Machine-learning estimates, not calculations

Crystal; Symmetry; Case; Method; Result
bixbyite In2O3; -; O vacancy beside Na in place of one In atom; estimated HSE06; fixed-charge binding energy for Na_In(0) + v_O(+2) → Na_In–v_O(+2) 0.91 eV
C-type Y2O3; -; Be replacing an Y atom next to a missing Y atom; surrogate HSE06; pair binding energy at total charge -3 0.47 eV
orthorhombic Si2N2O; -; C on N's site next to Ga on N's site; ML-estimated HSE06; binding energy when E_F lies at the conduction band's bottom -0.96 eV
monoclinic HfO2; -; C on Hf's site next to Nb on Hf's site; ML-HSE06; complex binding energy, C_Hf(-2) + Nb_Hf(0) → C_Hf–Nb_Hf(-2) 0.5 eV
4H-SiC; P63mc; Ti at a site normally held by Si immediately neighbouring a single Li interstitial; ML-estimated HSE06; energy released by the reaction Ti_Si(0) + Li_i(+1) → Ti_Si–Li_i(+1) 0.48 eV
wurtzite GaN; -; La_Ga substitutional defect with substitutional Fe on the Ga site as its nearest neighbour; ML-predicted HSE06; charge-conserving binding energy for Fe_Ga(0) + La_Ga(+1) → Fe_Ga–La_Ga(+1) 0.44 eV
wurtzite BeO; -; first-neighbour pair formed by a vacant Be site and one In atom in place of a host Be atom; ML-predicted HSE06; Fermi-level-dependent binding energy at the conduction band's bottom -0.64 eV
α-Al2O3; -; complex of one Zn atom in place of a host Al atom and the P-on-O substitution at nearest-neighbour separation; ML-HSE06; association energy for P_O(+1) + Zn_Al(-1) → P_O–Zn_Al(0) 0.95 eV
beta-Si3N4; -; complex of substitutional Hf on the Si sublattice and substitutional Nb on the Si sublattice; surrogate HSE06; binding energy (attraction positive) for Hf_Si(-2) + Nb_Si(-1) → Hf_Si–Nb_Si(-3) 0.13 eV
CdTe; -; Cl replacing Te paired with a vanadium interstitial defect; estimated HSE; E_bind (Cl_Te^• + vanadium_i^× → (Cl_Te–vanadium_i)^•, isolated defects minus complex) 0.39 eV
zinc-blende InP; F-43m; In at an interstitial site and Ge on the In sublattice on neighbouring sites; ML-predicted HSE06; charge-conserving binding energy for Ge_In(+1) + In_i(+1) + 2 e⁻ → Ge_In–In_i(0) 0.25 eV
silicon; -; Ge on Si's site next to interstitial Cl; ML-HSE06; charge-conserving binding energy for Ge_Si(0) + Cl_i(+1) → Ge_Si–Cl_i(+1) -0.05 eV
wurtzite AlN; P63mc; Cl replacing a N atom paired with a Cr_i interstitial; ML-predicted HSE06; binding energy of the complex formed via Cl_N(+2) + Cr_i(+1) → Cl_N–Cr_i(+3) -1.16 eV
α-quartz SiO2; -; As_Si-Na_i pair; ML-predicted HSE06; binding energy of the neutral pair 4.71 eV
hexagonal La2O3; -; F_O-Zn_La complex; estimated HSE06; energy released by the reaction F_O(+1) + Zn_La(-1) → F_O–Zn_La(0) 0.48 eV
β-Ga2O3; -; Be-on-Ga substitution and W occupying one Ga site on neighbouring sites; ML-predicted HSE06; binding energy of the pair in charge state +2 1.42 eV
cubic BN; -; Y on B's site next to a vacancy of B; ML-predicted HSE06; charge-neutral pair binding energy 2.24 eV
tetragonal GeO2; -; Na occupying one Ge site adjacent to Zn at a site normally held by Ge; ML-estimated HSE06; pair binding energy (Na_Ge(-2) + Zn_Ge(-2) → Na_Ge–Zn_Ge(-4)) -0.94 eV
monoclinic ZrO2; -; tin in place of one zirconium atom next to a Te_O substitution; ML-estimated HSE06; binding energy in the neutral charge state 0.75 eV
HfZrO4; Pc; Li_Zr-Y_Hf complex, an ordered alloy; ML-HSE06; binding energy of the +1 complex 1.17 eV
2H-MoS2; P63/mmc; potassium interstitial beside substitutional molybdenum on the sulfur sublattice; ML-predicted HSE06; binding energy (attraction positive) for Mo_S(0) + K_i(+1) → Mo_S–K_i(+1) 0.04 eV
anatase TiO2; -; single Ni interstitial next to a single Te atom replacing O; ML-estimated HSE06; binding energy (positive if they attract) (between neutral defects) 0.31 eV
Cu2O; Pn-3m; nearest-neighbour pair of Zr substituting for Cu and the O monovacancy; ML-estimated HSE06; binding energy of the complex formed via Zr_Cu(+1) + v_O(0) → Zr_Cu–v_O(+1) 0.07 eV
germanium; -; Mg atom occupying a Ge site next to a vacant Ge site; ML-estimated HSE06; defect-pair binding energy for Mg_Ge(-2) + v_Ge(-1) → Mg_Ge–v_Ge(-3) 0.97 eV